Approximate values: calculated results with some random noise added.

The entry for the Th₃N₄ (0001) [R-3m]/SrZnO₂ (001) [Pnma] heterojunction records the approximate r2SCAN+rVV10 with HSE06 band edges VBM of Th₃N₄ relative to SrZnO₂ as about 1.95 eV.
Evaluating the VBM of WSe₂ relative to Al₂O₃ for the WSe₂ (0001) [P6₃/mmc]/Al₂O₃ (100) [C2/m] heterojunction with approximate r2SCAN+rVV10 with HSE06 band edges gives about 2.7 eV.
With exchange and correlation described by approximate r2SCAN+rVV10 with HSE06 band edges, the VBM of Cu₂ZnGeTe₄ relative to BaHfN₂ for I-4 Cu2ZnGeTe4(001) on P4/nmm BaHfN2(001) is 0.9 eV.
Method: approximate r2SCAN+rVV10 with HSE06 band edges; property: VBM of PbTiO₃ relative to BiSe₂; structure: the PbTiO₃ (100) [P4mm]/BiSe₂ (100) [C2/m] heterojunction; value: -1.34 eV.
This section concerns P21/c NdCuS2(001) on R-3m RbSmS2(0001) (remark: 4f levels left out), whose VBM of NdCuS₂ relative to RbSmS₂ in approximate r2SCAN+rVV10 with HSE06 band edges is about -1.92 eV.
With the approximate r2SCAN+rVV10 with HSE06 band edges functional, the VBM of YF₃ relative to LuNiSb for Pnma YF3(010) on F-43m LuNiSb(110) works out to -7.91 eV.
Entry for P42/nmc HfO2(101) on P-4m2 HgCdTe2(100) [zincblende (110)]: approximate r2SCAN+rVV10 with HSE06 band edges VBM of HfO₂ relative to HgCdTe₂ = -3.82 eV.
The approximate r2SCAN+rVV10 with HSE06 band edges VBM of GdNbO₄ relative to Ta₂O₅ for the GdNbO₄ (010) [C2/c]/Ta₂O₅ (111) [C2/c] heterojunction (remark: 4f levels left out) is -0.83 eV.
Evaluating the VBM of ScN relative to AlInP₂ for the ScN (100) [Fm-3m]/AlInP₂ (112) [P-4m2] [zincblende (110)] heterojunction with approximate r2SCAN+rVV10 with HSE06 band edges gives about -0.10 eV.
Modelling P3121 GeO2(10-11) on Pm-3m Ca3BiN(110) with approximate r2SCAN+rVV10 with HSE06 band edges, one finds that the VBM of GeO₂ relative to Ca₃BiN is -4.3 eV.
The entry for the MgCN₂ (01-12) [R-3m]/SnO (001) [P4/nmm] heterojunction records the approximate r2SCAN+rVV10 with HSE06 band edges VBM of MgCN₂ relative to SnO as about -1.4 eV.
Next is the RbTmS₂ (0001) [R-3m]/BN (110) [F-43m] heterojunction (remark: 4f levels left out), where approximate r2SCAN+rVV10 with HSE06 band edges puts the VBM of RbTmS₂ relative to BN at about 3.86 eV.
The VBM of LiF relative to Y₂MoO₆ that approximate r2SCAN+rVV10 with HSE06 band edges assigns to the LiF (100) [Fm-3m]/Y₂MoO₆ (100) [C2/c] heterojunction is about -2.97 eV.
The approximate r2SCAN+rVV10 with HSE06 band edges prediction for the VBM of Cs₂S relative to BaSrTi₂O₆ of the Cs₂S (001) [Pnma]/BaSrTi₂O₆ (110) [I4mm] [perovskite (100)] heterojunction is about 2.25 eV.
The approximate r2SCAN+rVV10 with HSE06 band edges prediction for the VBM of ZnSiN₂ relative to ZrO₂ of Pna21 ZnSiN2(010) on Fm-3m ZrO2(110) is 1.58 eV.
Note that the approximate r2SCAN+rVV10 with HSE06 band edges VBM of V₂O₅ relative to Li₂CeP₂ for the V₂O₅ (001) [P2₁/m]/Li₂CeP₂ (0001) [P-3m1] heterojunction is -1.76 eV.
Evaluating the VBM of GeSb₂Te₄ relative to Ta₂O₅ for R-3m GeSb2Te4(0001) on C2/c Ta2O5(100) with approximate r2SCAN+rVV10 with HSE06 band edges gives about 4.35 eV.
The VBM of ZnTiO₃ relative to ZrCl₂ that approximate r2SCAN+rVV10 with HSE06 band edges assigns to the ZnTiO₃ (0001) [R-3]/ZrCl₂ (0001) [R3m] heterojunction is -2.49 eV.
